## non-crystalline germanium-antimony-selenium-sulfur (26 at.% Ge, 14 at.% Sb, 41 at.% Se and 19 at.% S)
ML-r2SCAN+D3 results
remark: a learned potential made the glass
formation energy E_f: -0.2 eV/atom

## Ca5Au2 on β-Ga2O3(100)
ML-r2SCAN with HSE06 band edges results
remark: this method failed a lab check
n-type SBH: 0.1 eV

## K2Na4Be2O5 (P42/mnm), N on O's site
ML-r2SCAN with HSE06 band edges results
remark: further charges may be stable
(0/+1) donor level above the valence band: 0.3 eV

## Ni5SnSi (P4/mmm), (100) surface plane
an ML model of the study of adsorption in HSE06 (starting from r2SCAN+rVV10's structures) results
adsorption energy E_ads of CO calculated with the HSE06 hybrid functional: -2.3 eV